# Learned estimates of DFT results for possibly hypothetical materials (not calculations)

ML-r2SCAN+rVV10 shifted to the HSE06 gap predicts that Ba2 Br5 I2 Na3 (I4/mmm) has a Abbe number of 30.

ML-r2SCAN shifted to the HSE06 gap gives H10 Hg4 Ra1 (I4/m) a Abbe number of 11.

ML-r2SCAN+rVV10 shifted to the HSE06 gap gives Cl1 H15 O3 P12 (P-1) a Abbe number of 20.

ML-r2SCAN shifted to the HSE06 gap predicts that B2 O6 Sn1 Ti1 (R-3) has a Abbe number of 11.

ML-r2SCAN shifted to the HSE06 gap predicts that K5 O16 Tb1 W4 (I4_1/a) has a Abbe number of 40.

ML-r2SCAN+rVV10 shifted to the HSE06 gap predicts that Ir1 K1 S2 (P-3m1) has a Abbe number of 7.

ML-r2SCAN shifted to the HSE06 gap predicts that Ra2(CO3)F2 (Pbcn) has a Abbe number of 71.

ML-r2SCAN shifted to the HSE06 gap gives BiAgNiF6 (P42nm) a Abbe number of 34.

ML-r2SCAN+rVV10 shifted to the HSE06 gap gives P1 Sc1 Se4 (P2_1/c) a Abbe number of 8.

ML-r2SCAN shifted to the HSE06 gap gives Y5Lu3O12 (I212121) a Abbe number of 47.

ML-r2SCAN+U shifted to the HSE06 gap predicts that Cu1 Ni1 O2 (C2/m) has a Abbe number of 12.

ML-r2SCAN+rVV10 shifted to the HSE06 gap predicts that C15H13NO7S (P-1) has a Abbe number of 13.

ML-r2SCAN+rVV10 shifted to the HSE06 gap predicts that Br6 Ir1 K2 Na1 (R-3) has a Abbe number of 19.

ML-r2SCAN+rVV10 shifted to the HSE06 gap predicts that C10H17NO3As (P-1) has a Abbe number of 31.

ML-r2SCAN shifted to the HSE06 gap predicts that Ba2 F6 Ni1 (C2/c) has a Abbe number of 86.

ML-r2SCAN shifted to the HSE06 gap predicts that CuZr2O6 (P-1) has a Abbe number of 8.